Estimated by a model fitted to DFT

At the estimated r2SCAN+rVV10 level, a Mo<sub>2</sub>N(001)/TlI(001) stack (remark: this method failed a lab check: work of separation) shows an ideal work of separation of 0.95 J m-2.
According to estimated r2SCAN+rVV10, a Zr<sub>3</sub>Te(110)/InGaN<sub>2</sub>(010) [wurtzite (10-10)] stack (remark: this method failed a lab check: work of separation) has an ideal work of separation of 3.63 J m-2.
At the estimated r2SCAN+rVV10 level, a V<sub>3</sub>B<sub>4</sub>(001)/ZnTe(110) stack (remark: this method failed a lab check: work of separation) shows an ideal work of separation of 2.08 J m-2.
According to estimated r2SCAN+rVV10, a ThCl<sub>4</sub>(101)/CaO(100) stack has an ideal work of separation of 0.31 J m-2.
At the estimated r2SCAN+rVV10 level, P6/mmm NbAu2(11-20) on P4/mmm Ba2Nb5O9(001) shows an ideal work of separation of 1.77 J m-2.
At the estimated r2SCAN+rVV10 level, an AgInO<sub>2</sub>(01-12)/YNiSb(110) stack shows an ideal work of separation of 1.49 J m-2.
At the estimated r2SCAN+rVV10 level, a TaNi<sub>2</sub>(001)/tetragonal MoO<sub>2</sub>(001) stack shows an ideal work of separation of 2.26 J m-2.
According to estimated r2SCAN+rVV10, Pm-3m VTc(110) on Pbcn AlTaO4(001) (remark: this method failed a lab check: work of separation) has an ideal work of separation of 1.82 J m-2.
At the estimated r2SCAN+rVV10 level, La(111) on diamond-type C(110) (remark: this method failed its lab check) shows an ideal work of separation of 3.91 J m-2.
According to estimated r2SCAN+rVV10, Pm-3m CuAu3(110) on P63/mmc Be(0001) has an ideal work of separation of 2.8 J m-2.
At the estimated r2SCAN+rVV10 level, an Au(100)/ZnTiO<sub>3</sub>(10-14) stack (remark: this method failed a lab check: work of separation) shows an ideal work of separation of 0.72 J m-2.
According to estimated r2SCAN+rVV10, a ThRh<sub>3</sub>(110)/ZnGa<sub>2</sub>O<sub>4</sub>(110) stack (remark: this method failed a lab check: work of separation) has an ideal work of separation of 3.11 J m-2.
At the estimated r2SCAN+rVV10 level, P-3m1 Sb2Te(0001) on Im-3m K(100) shows an ideal work of separation of 0.87 J m-2.
At the estimated r2SCAN+rVV10 level, a HoRh(100)/BaSi<sub>2</sub>O<sub>5</sub>(100) stack (remark: this method failed a lab check: work of separation) shows an ideal work of separation of 0.76 J m-2.
At the estimated r2SCAN+rVV10 level, P63mc MoN(10-11) on Fm-3m VH2(111) shows an ideal work of separation of 3.23 J m-2.
At the estimated r2SCAN+rVV10 level, a MoP(10-10)/LaInO<sub>3</sub>(100) stack (remark: this method failed a lab check: work of separation) shows an ideal work of separation of 1.36 J m-2.